According to an ML model of a dielectric-dependent hybrid+SOC, Ba0.5Sr0.5HfO3/SrZr0.75Hf0.25O3 on BiSc0.25In0.75O3(001) (remark: this method failed a lab check) has a hole barrier from the first layer into the second of 0.05 eV.